Properties predicted by machine learning for materials that may not exist (not simulated directly):

Formula & Symmetry & Functional & Remark & Result \\
\hline
Sc₂ZrRh₃Si₃ & No. 14 & ML-r2SCAN & - & formation energy -1.15 eV/atom \\
Zn(0001)/monolayer antimonene & - & ML-r2SCAN+rVV10 & - & unrelaxed work of adhesion 0.47 J/m² \\
amorphous Ag29P5Sb66 & - & ML-r2SCAN+rVV10 & a learned potential made the glass & Young's modulus 38.9 GPa \\
RaB₂S₄(010) surface & No. 9 & ML-r2SCAN & - & surface formation energy 0.31 J/m² \\